{"formula": "Ag(111) on top of lithium niobate-type LiTaO3(11−20)", "xc": "ML-r²SCAN+rVV10", "remark": "this method failed a lab check", "interfacial work of separation [J/m²]": 0.69}
{"formula": "CuAu(101) on top of aluminium diboride-type YB2(10−11)", "xc": "ML-r²SCAN+rVV10", "remark": "this method failed a lab check", "interfacial work of separation [J/m²]": 2.65}
{"formula": "Ti(0001) on top of Si3N4(0001) (α-silicon nitride type)", "xc": "ML-r²SCAN+rVV10", "remark": "this method failed a lab check", "interfacial work of separation [J/m²]": 4.14}
{"formula": "Mg(0001) on top of B-type pentoxide-type Ta2O5(110)", "xc": "ML-r²SCAN+rVV10", "remark": "this method failed a lab check", "interfacial work of separation [J/m²]": 1.05}